Machine-learning estimates (not simulated directly):

[ML-r2SCAN with HSE06 band edges] monoclinic CaCdTi2O6 [C2/c, #15], indium substituting for cadmium (In_{Cd}) (remark: further charges may be stable): transition level above valence band (0/-1) = 4.4 eV
[ML-r2SCAN with HSE06 band edges] tetragonal Cu2CdSnS4 [I-42m, #121], lithium substituting for cadmium (Li_{Cd}) (remark: further charges may be stable): transition level above valence band (0/-1) = 0.0 eV
[ML-DD-RSH-CAM] monoclinic MgAgLaSe3 [P21/m, #11], silver vacancy (V_{Ag}) (remark: further charges may be stable): transition level above valence band (0/-1) = 0.0 eV
[ML-hybrid DFT (HSE06)] rhombohedral BaAg2SnS3 [R-3c, #167], sulfur vacancy (V_{S}) (remark: further charges may be stable): transition level above valence band (0/-1) = 1.6 eV
[ML-r2SCAN with HSE06 band edges] cubic Cd3ZnS4 [P-43m, #215], lithium substituting for zinc (Li_{Zn}) (remark: further charges may be stable): transition level above valence band (0/-1) = 0.2 eV
[ML-r2SCAN+rVV10 with HSE06 band edges] rhombohedral Bi2HgTe4 [R-3m, #166], tellurium vacancy (V_{Te}) (remark: further charges may be stable): transition level above valence band (0/-1) = 0.5 eV
[ML-hybrid DFT (HSE06)] tetragonal AgIn2AsS2 [I-4m2, #119], nitrogen substituting for sulfur (N_{S}) (remark: further charges may be stable): transition level above valence band (0/-1) = 0.5 eV
[ML-r2SCAN+rVV10 with HSE06 band edges] BaCu2GeSe4 [P3121], Cr on Ge's site (remark: further charges may be stable): transition level above valence band (0/-1) = 1.0 eV
[ML-r2SCAN+rVV10 with HSE06 band edges] monoclinic InGaS3 [Cc, #9], sulfur vacancy (V_{S}) (remark: further charges may be stable): transition level above valence band (0/-1) = 2.4 eV
[ML-r2SCAN with HSE06 band edges] BaB2Se6 [Cmce], Sn on Se's site (remark: further charges may be stable): transition level above valence band (0/-1) = 1.7 eV
[ML-hybrid DFT (HSE06)] trigonal Sr3Se2S [P-3m1, #164], nitrogen substituting for sulfur (N_{S}) (remark: further charges may be stable): transition level above valence band (0/-1) = 1.6 eV
[ML-hybrid DFT (HSE06)] cubic YSc3O6 [Ia-3, #206], nitrogen substituting for oxygen (N_{O}) (remark: further charges may be stable): transition level above valence band (0/-1) = 2.2 eV